MoRh8 [P-6m2] / ML-r²SCAN / mean sound speed: 3.74 km/s
RbLiMnO2 [C2/m] / ML-r2SCAN+U and HSE06 / total infrared intensity: 2021 km/mol